Estimates from a network trained on simulations for materials that may not exist (not first-principles results):

crystal	functional	remark	low-frequency dielectric constant
amorphous Te67Zr33 oxide	ML-r2SCAN	a learned potential made the glass	18.7
amorphous Se$_{46}$Ga$_{21}$Sb$_{17}$Te$_{16}$	ML-r2SCAN	a learned potential made the glass	21.0
amorphous Hf$_{0.48}$Ti$_{0.35}$Ge$_{0.12}$Zr$_{0.05}$O$_2$	ML-r2SCAN	a learned potential made the glass	20.0
amorphous Ta60La23Hf17 oxide	ML-r2SCAN	a learned potential made the glass	19.8
amorphous Zr52Hf48 oxynitride with 61% N	ML-r2SCAN	a learned potential made the glass	28.4
amorphous Lu$_2$O$_3$/Ga$_2$O$_3$-doped SnO$_2$ (14.9 mol% Lu$_2$O$_3$ and 9.3 mol% Ga$_2$O$_3$)	ML-r2SCAN	a learned potential made the glass	14.5
amorphous HfO$_2$/B$_2$O$_3$-doped WO$_3$ (11.9 mol% HfO$_2$ and 8.1 mol% B$_2$O$_3$)	ML-r2SCAN	a learned potential made the glass	9.9
amorphous ZrO$_2$-Ta$_2$O$_5$-HfO$_2$-TiO$_2$ (31 mol% HfO$_2$, 19 mol% Ta$_2$O$_5$ and 11.9 mol% TiO$_2$, balance ZrO$_2$)	ML-r2SCAN	a learned potential made the glass	20.8